Output of a DFT surrogate for materials that may not exist (not first-principles results)

ML-DFT-r2SCAN run on K₂In₄B₂Te₇S₆ [C2/c] finished: modulus of rigidity (G) = 7.5 GPa
ML-r2SCAN+U+rVV10 run on Y2NiHfO6 [P21/c] finished: modulus of rigidity (G) = 82 GPa
ML-DFT-r2SCAN run on EuZr₄Si₂Ge₆ [Pm] finished: modulus of rigidity (G) = 72 GPa
ML-r2SCAN+rVV10 run on Na₄Mg₄AlBi₃Pb [Pmma] finished: modulus of rigidity (G) = 20.2 GPa